Rough figures, taken from calculations and perturbed at random.

Applied to a defect pair of interstitial F and O at the F position (F_i–O_F) in calcium fluoride CaF2 (Fm-3m), approximate hybrid DFT (HSE06) gives the binding energy of the complex for neutral pair from neutral constituents (positive if bound) as 1.98 eV.
The approximate hybrid DFT (HSE06) functional places the binding energy of the complex for p-type limit, E_F = E_v (positive if bound) for F on C's site next to P on C's site in 4H-SiC (P63mc) (remark: F_C–P_C(+4) may not be converged) at about -1.09 eV.
For a defect pair of C at the O position and Al at the Zr position (C_O–Al_Zr) in hafnium zirconium oxide HfZrO4 (Pc, ordered alloy structure), approximate hybrid DFT (HSE06) gives the (0/-3) defect level above the top of the valence band as 3.96 eV.
Using approximate r²SCAN+rVV10 with HSE06 band edges, we find that the valence band offset E_v(Zn3Mo2O9) − E_v(TiO2) for the Zn3Mo2O9(101) (P21/m)/TiO2(110) (P42/mnm) heterojunction is 0.28 eV.
In approximate hybrid DFT (HSE06), the binding energy of the complex for neutral pair from neutral constituents (positive if bound) associated with a defect pair of S at the C position and Ga at the Si position (S_C–Ga_Si) in 4H-SiC is about 4.0 eV.
Using approximate DFT (r2SCAN), we find that the ideal work of separation with unrelaxed surfaces for crystalline VZrN2 on an a-HfO2 substrate (remark: a learned potential made the glass) is 2.5 J/m2.
We consider the Ca0.5Pb0.5TiO3/BaZr0.5Ti0.5O3 heterojunction on a (001) CaHfO3 substrate, for which the approximate dielectric-dependent hybrid + spin-orbit coupling valence band offset E_v(Ca0.5Pb0.5TiO3) − E_v(BaZr0.5Ti0.5O3) is 1.45 eV.
In the approximate hybrid DFT (HSE06) description of Cd replacing Ga or In at the interface of In0.5Ga0.5P grown on GaAs(001) (incorporated dose: 1.56x10^14 at/cm2), the energy of segregation to the interface from within In0.5Ga0.5P is -0.2 eV.
Here the segregation energy from bulk Si for Sb replacing Ge or Si at the interface between Si0.5Ge0.5 and the Si(110) substrate (incorporated dose: 0.6x10^14 at/cm2) (remark: the alloy is an ordered stand-in) is given by approximate DFT (r2SCAN) as 0.0 eV.
For the conduction band offset E_c(HfNBr) − E_c(MoS2) for the HfNBr/MoS2 vdW heterojunction, the approximate r²SCAN+rVV10 with HSE06 band edges value is about 0.27 eV.
Evaluating the binding energy of the complex for neutral pair from neutral constituents (positive if bound) for a defect pair of S at the C position and Ge at the Si position (S_C–Ge_Si) in 4H-SiC (P63mc) with approximate hybrid DFT (HSE06) gives 0.04 eV.
In this work, the (+2/+1) defect level below the bottom of the conduction band for a divacancy (V2) (V_Si–V_Si) in Si-I (remark: at or just beyond a band edge in HSE06) at the approximate hybrid DFT (HSE06) level is about 1.13 eV.
Based on approximate DFT (r2SCAN), the ideal work of separation with unrelaxed surfaces for Ti3Tl on an a-SiO2 substrate (remark: a learned potential made the glass) is estimated at about 0.97 J/m2.
For the interface separation energy of PbS(100) (Fm-3m) covered by Ga4GeO8(001) (C2/m), approximate r²SCAN+rVV10 yields 0.99 J/m2.
The predicted migration energy (E_m) for three-dimensional transport for migration of the In interstitial in wurtzite BeO (P63mc, +1 charge state), using approximate hybrid DFT (HSE06), is 2.52 eV.
The conduction band offset (Y2O3 minus WSe2) for a-Y2O3 on top of monolayer WSe2 (remark: a learned potential made the glass; this method failed its lab check), according to approximate r²SCAN with hybrid band edges, is 2.73 eV.
According to approximate DFT (r2SCAN), the binding energy of the complex for S_C[-1] + Sn_C[0] -> (S_C–Sn_C)[-1] (positive if bound) for a defect pair of Sn on a lattice site and S on a lattice site (Sn_C–S_C) in cubic diamond (C) (remark: S_C–Sn_C(-1) has rearranged away from the named sites; the host may rearrange around S_C–Sn_C(-1); S_C–Sn_C(-1) may not be converged) equals about 2.23 eV.
